Output of a DFT surrogate for real and hypothetical materials.

formula	symmetry	case	functional	remark	result
Tl2Pd3Se4	Fmmm	-	ML-r2SCAN+rVV10	-	predicted band gap 0.15 eV
Sn-ended strontium stannate (010)/CuPd(110) interface	-	-	ML-r2SCAN+rVV10 with HSE06 band edges	-	electron barrier 1.27 eV
TiIr on InAlAs2(110)	-	-	ML-r2SCAN with HSE06 band edges	this method failed a lab check	electron barrier 0.40 eV
Mg4PdPt3	R-3m	(01-18) surface	ML-r2SCAN	-	work function 4.26 eV
aluminum antimonide/Al₀.₃₁₂₅Ga₀.₆₈₇₅As₀.₀₆₂₅Sb₀.₉₃₇₅ heterojunction, strained to In₀.₈₁₂₅Ga₀.₁₈₇₅As (001)	-	-	ML-HSE06 + spin-orbit coupling	this method failed a lab check	electron barrier from the first layer into the second 0.00 eV
La3InS6	Cmc21	(110) surface	ML-r2SCAN	-	ionization energy 5.44 eV
tetragonal elemental tin	I4₁/amd	Ca as a dilute alloying solute	ML-r2SCAN	-	heat of solution from its element -1.11 eV
amorphous Ni31Si31Al22K16 oxide	-	-	ML-r2SCAN	a learned potential made the glass	static dielectric constant 6.80
tetragonal O₆SbScTa	I4	-	ML-HSE06	-	predicted band gap 0.93 eV
SrCa2YRh	P4/mmm	(001) surface	ML-r2SCAN	-	adsorption energy of H by r2SCAN -0.74 eV
Pnma GeS(100) on P41212 TeO2(110)	-	-	ML-r2SCAN+rVV10 with HSE06 band edges	-	valence offset (film less substrate) 1.49 eV
rhombohedral Br₁₄CrFe₂GeK₂Mn	R3̄	-	ML-r2SCAN+U+rVV10	-	mean electron mass 7.7 m_e
a-Ge₀.₅₅S₀.₂₃Si₀.₁₅Sb₀.₀₇	-	-	ML-HSE06	a learned potential made the glass	predicted gap without tail states 1.62 eV
monoclinic In₃KMg₃Na₂Pb₃Se₁₂	P2/m	Hᵢ defect, growth conditions giving the lowest defect formation energy	ML-r2SCAN with HSE06 band edges	further charges may be stable	formation energy with Fermi level in mid gap 1.40 eV
cubic CoF₉Li₂Mo	P4̄3m	-	ML-r2SCAN+U	-	bulk modulus 49.7 GPa
glassy 41Ga2O3·29.9Ta2O5·18.8HfO2·10.3SiO2	-	-	ML-r2SCAN+rVV10	a learned potential made the glass	density 6.45 g/cm³